About these data: all values are estimated by a machine-learned model of the named method and are neither calculated nor measured. Some random noise has been added.

If you need the total vacancy-dopant binding energy for a single GaS2V defect in Ge (remark: all defects neutral), estimated HSE06 gives 5.2 eV.
For the defect in Ge made by adding interstitial silver to the As4V cluster, the neutral-interstitial binding energy at the estimated HSE06 level of theory is 2.7 eV.
Here the interstitial detachment energy (cost of moving the added interstitial far from the cluster, all species neutral) for a vacancy whose nearest neighbours include one Sb in diamond cubic Si (Fd-3m) after capturing an extra boron atom between lattice sites is given by estimated HSE06 as about 6.80 eV.
We report the estimated HSE06 association energy (neutral defects, isolated defects minus complex) for the complex formed by lanthanum incorporated on the silicon sublattice and vanadium incorporated on the silicon sublattice in zinc-blende SiGe (an ordered alloy) as about 1.97 eV.
Checked the estimated HSE06 Eb for neutral pair from neutral constituents (positive = bound) for Ag on Ge's site next to Pd on Ge's site in diamond-cubic Ge (Fd-3m) and got 0.4 eV.
Checked the estimated HSE06 interstitial-to-cluster binding energy for an extra tantalum atom between lattice sites bound to a vacancy whose nearest neighbours include two N in diamond-cubic Ge (Fd-3m) (remark: all defects neutral) and got 4.9 eV.
In estimated HSE06, the interstitial binding energy (relative to the existing neutral cluster and a distant neutral interstitial, positive if bound) associated with interstitial hafnium held at a dopant-vacancy complex of composition Ge3V in diamond cubic Si (Fd-3m) is 3.2 eV.
Modelling an As substitutional on Si next to a Ca substitutional on Ge in zinc-blende SiGe (alloy with ordered site occupancy) with estimated HSE06, one finds that the association energy (isolated defects minus complex) for neutral pair from neutral constituents is about 2.09 eV.
Evaluating the capture energy (drop in energy on adding one neutral interstitial to the neutral cluster) for germanium (Ge) containing an extra manganese atom between lattice sites attached to the B2V complex with estimated HSE06 gives about 3.91 eV.
[estimated HSE06] The total binding energy (fully separated minus clustered, neutral charge states throughout) for a vacancy with three C and one Be on neighbouring lattice sites in diamond-cubic Ge is 1.1 eV.
The estimated HSE06 number for the pairing energy (neutral defects, energy released on pairing) of the Ruᵢ-Mg_Ge associate in α-Ge is 1.9 eV.
The table lists the estimated HSE06 binding energy (positive if they attract) (between neutral defects) for Sr on Ge's site next to interstitial S in diamond-cubic Ge (Fd-3m) as 1.7 eV.
Note that the estimated HSE06 incremental binding energy (separate cluster and interstitial minus the combined complex, all neutral) for the Ru_i defect attached to a single Zn2V defect in diamond-cubic Ge is 2.5 eV.
Here the binding energy (positive if they attract) (between neutral defects) for Be on Ge's site next to interstitial Mo in diamond-cubic Ge (Fd-3m) is given by estimated HSE06 as about 1.87 eV.
